Neural-network predictions for real and hypothetical materials

Os3Rh–hafnium oxide interface by ML-DFT (r2SCAN) (remark: a learned potential made the glass) => W_sep (unrelaxed) 2.02 J m⁻²